Values estimated by a neural network for materials that may not exist (not calculations):

We ran ML-r2SCAN+U on MnOF (space group C2/m, no. 12) (temperature: 300 K) and found that its isotopically pure lattice thermal conductivity is 16.0 W/(m K).
When VTaMnO6 (space group Cm, no. 8) (temperature: 300 K) is calculated with ML-r2SCAN+U, the isotopically pure lattice thermal conductivity is 3.09 W/(m K).
When CuEr3SiS7 (space group P63, no. 173) (temperature: 300) is calculated with ML-r2SCAN+rVV10, the mean lattice thermal conductivity with one isotope of each element at 300 K by the Boltzmann equation in r2SCAN is 2.10 W/(m K).
We ran ML-DFT (r2SCAN) on Ag47InS24 (space group P2/m) and found that its mean lattice thermal conductivity with one isotope of each element at 300 K by the Boltzmann equation in r2SCAN is 0.311 W/(m K).
When C8H10O3 (space group P21) (at 300 K) is calculated with ML-r2SCAN+rVV10, the isotopically pure lattice thermal conductivity is 1.60 W/(m K).
We ran ML-DFT (r2SCAN) on Zn4CdTe5 (space group I-4m2, no. 119) (temperature: 300 K) and found that its isotopically pure lattice thermal conductivity is 6.9 W/(m K).
When beta-TiBa2O4 (temperature: 300 K) is calculated with ML-DFT (r2SCAN), the isotopically pure lattice thermal conductivity is 1.29 W/(m K).
When GaInSiSe (space group Pmc21, no. 26) (temperature: 300 K) is calculated with ML-r2SCAN+rVV10, the isotopically pure lattice thermal conductivity is 9.4 W/(m K).
When HgSO4 (space group P6422, no. 181) (temperature: 300 K) is calculated with ML-DFT (r2SCAN), the isotopically pure lattice thermal conductivity is 1.33 W/(m K).
When Cs2KRbSb4O8 (space group C2) (at 300 K) is calculated with ML-DFT (r2SCAN), the isotopically pure lattice thermal conductivity is 0.75 W/(m K).
When SnCaSe2 (space group I41/a, no. 88) (temperature: 300 K) is calculated with ML-DFT (r2SCAN), the isotopically pure lattice thermal conductivity is 1.40 W/(m K).
When OsGdO4 (space group C2/c, no. 15) (temperature: 300 K) is calculated with ML-DFT (r2SCAN), the isotopically pure lattice thermal conductivity is 7.7 W/(m K).
We ran ML-r2SCAN+rVV10 on AlBiTe (space group P21/m, no. 11) (temperature: 300 K) and found that its isotopically pure lattice thermal conductivity is 3.3 W/(m K).
When SrNaAs (space group P-62m, no. 189) is calculated with ML-DFT (r2SCAN), the mean lattice thermal conductivity with one isotope of each element at 300 K by the Boltzmann equation in r2SCAN is 2.61 W/(m K).
We ran ML-DFT (r2SCAN) on Al2Gd2Si3O12 (space group I41/acd, no. 142) (temperature: 300 K) and found that its isotopically pure lattice thermal conductivity is 7.7 W/(m K).
We ran ML-r2SCAN+U on CdCu2SiO5 (space group C2/m, no. 12) (temperature: 300 K) and found that its isotopically pure lattice thermal conductivity is 3.11 W/(m K).